Properties predicted by machine learning for known or invented materials

formula  functional  valence band lineup (Co3O4 measured from BaSi2O5) [eV]
Co3O4(100) deposited on BaSi2O5(100)  ML-r2SCAN+rVV10 with HSE06 band edges  -0.02